Output of a DFT surrogate (not simulated directly)

With ML-r2SCAN, we obtain for ScGa2 (space group I4/mmm) (remark: without LO-TO splitting) a highest Γ-point phonon frequency of 243 cm^-1.

Calculations on BaAgF4 (space group C2/c, #15) with ML-r2SCAN (remark: without LO-TO splitting) yield a highest Γ-point phonon frequency of 441 cm^-1.

Calculations on VIr2 (space group Immm) with ML-r2SCAN (remark: without LO-TO splitting) yield a highest Γ-point phonon frequency of 230 cm^-1.

With ML-r²SCANh, we obtain for YAlTe2 (space group P21/m) (remark: without LO-TO splitting) a highest Γ-point phonon frequency of 295 cm^-1.

With ML-r2SCAN, we obtain for Rb2GeF6 (space group P4/mmm, #123) (remark: without LO-TO splitting) a highest Γ-point phonon frequency of 629 cm^-1.

Calculations on Sr2TlSbO6 (space group P21/c, #14) with ML-r2SCAN (remark: without LO-TO splitting) yield a highest Γ-point phonon frequency of 683 cm^-1.

With ML-r2SCAN, we obtain for MgW6O12 (space group R-3) (remark: without LO-TO splitting) a highest Γ-point phonon frequency of 845 cm^-1.

With ML-r2SCAN, we obtain for Sr3Zr2O7 (space group I4/mmm, #139) (remark: without LO-TO splitting) a highest Γ-point phonon frequency of 722 cm^-1.

Calculations on Ni15Si4O24 (space group P-3m1) with ML-r²SCAN+U (remark: without LO-TO splitting) yield a highest Γ-point phonon frequency of 932 cm^-1.

With ML-r²SCAN+rVV10, we obtain for KCd2AlO2S2 (space group I41/amd) (remark: without LO-TO splitting) a highest Γ-point phonon frequency of 805 cm^-1.

With ML-r2SCAN, we obtain for K3Tl3CuSi2O11 (space group P3) (remark: without LO-TO splitting) a highest Γ-point phonon frequency of 953 cm^-1.

Calculations on Cs3Ac4ReO10 (space group P2, #3) with ML-HSE06 (remark: without LO-TO splitting) yield a highest Γ-point phonon frequency of 679 cm^-1.